Surrogate-model predictions

crystal & method & remark & result \\
\hline
Al(111) on C(0001) (graphite structure) & ML-predicted r2SCAN+rVV10 & this method failed its lab check & separation work 0.2 J m⁻² \\
ZrW$_2$(111) with a NiSi$_2$(110) overlayer & ML-predicted r2SCAN+rVV10 & - & ideal work of separation (W$_{sep}$) 4.5 J m⁻² \\
C2/c BiVO4(010) on P2/c InNbO4(110) & ML-predicted r2SCAN+rVV10 & - & ideal work of separation (W$_{sep}$) 0.9 J m⁻² \\
NaI(100) with a CaF$_2$(111) overlayer & ML-predicted r2SCAN+rVV10 & - & ideal work of separation (W$_{sep}$) 0.2 J m⁻² \\
C2/m Ga2O3(100) on Fm-3m LaP(100) & ML-predicted r2SCAN+rVV10 & - & ideal work of separation (W$_{sep}$) 0.7 J m⁻² \\
Pt(001)/Ni$_2$B(101) (CuAl2 structure) interface & ML-predicted r2SCAN+rVV10 & this method has passed no lab check, and failed one on pairs that react & separation work 4.3 J m⁻² \\
Y(0001)/Ta$_2$C(0001) (anti-CdI2 structure) interface & ML-predicted r2SCAN+rVV10 & this method has passed no lab check, and failed one on pairs that react & separation work 3.4 J m⁻² \\
CsBr(110) with a CoSi$_2$(110) overlayer & ML-predicted r2SCAN+rVV10 & this method failed a lab check: work of separation & ideal work of separation (W$_{sep}$) 0.5 J m⁻² \\
Sc(0001)/CaWO$_4$(112) (scheelite structure) interface & ML-predicted r2SCAN+rVV10 & this method failed a lab check: a work of adhesion's change between two substrates & separation work 2.4 J m⁻² \\
Ba$_2$PbO$_4$(001) with a Ti(0001) overlayer & ML-predicted r2SCAN+rVV10 & this method failed a lab check: work of separation & ideal work of separation (W$_{sep}$) 4.1 J m⁻² \\
Pd$_5$B$_2$(100) with a Pd(111) overlayer & ML-predicted r2SCAN+rVV10 & - & ideal work of separation (W$_{sep}$) 3.7 J m⁻² \\
PbSe(100) with a RuGe(100) overlayer & ML-predicted r2SCAN+rVV10 & - & ideal work of separation (W$_{sep}$) 1.2 J m⁻² \\
Ru(0001) with a SrPd$_5$(10$\bar{1}$0) overlayer & ML-predicted r2SCAN+rVV10 & - & ideal work of separation (W$_{sep}$) 3.7 J m⁻² \\
CaZn$_2$As$_2$(0001) with a Na(100) overlayer & ML-predicted r2SCAN+rVV10 & this method failed a lab check: work of separation & ideal work of separation (W$_{sep}$) 0.7 J m⁻² \\
NbFeSb(110) with a BaSiO$_3$(001) overlayer & ML-predicted r2SCAN+rVV10 & - & ideal work of separation (W$_{sep}$) 0.7 J m⁻² \\
Nb$_3$Sn(100) with a ScRh$_3$(100) overlayer & ML-predicted r2SCAN+rVV10 & - & ideal work of separation (W$_{sep}$) 5.1 J m⁻² \\
LiBr(100) with a Zr(0001) overlayer & ML-predicted r2SCAN+rVV10 & this method failed a lab check: work of separation & ideal work of separation (W$_{sep}$) 0.6 J m⁻² \\
PtCoO$_2$(0001) with a HoRh(111) overlayer & ML-predicted r2SCAN+rVV10 & - & ideal work of separation (W$_{sep}$) 5.1 J m⁻² \\
RbHoS$_2$(10$\bar{1}$4) with a MnIr(110) overlayer & ML-predicted r2SCAN+rVV10 & this method failed a lab check: work of separation & ideal work of separation (W$_{sep}$) 1.6 J m⁻² \\
Nb(110)/NiSi(111) (MnP structure) interface & ML-predicted r2SCAN+rVV10 & this method has passed no lab check, and failed one on pairs that react & separation work 4.2 J m⁻² \\
PbS(100) with an AlInAs$_2$(100) [zincblende (110)] overlayer & ML-predicted r2SCAN+rVV10 & - & ideal work of separation (W$_{sep}$) 0.5 J m⁻² \\
FeP$_2$(010) with a hexagonal NbN(10$\bar{1}$0) overlayer & ML-predicted r2SCAN+rVV10 & this method failed a lab check: work of separation & ideal work of separation (W$_{sep}$) 1.5 J m⁻² \\
Ti$_3$B$_4$(001) with an AuSn$_4$(001) overlayer & ML-predicted r2SCAN+rVV10 & - & ideal work of separation (W$_{sep}$) 2.2 J m⁻² \\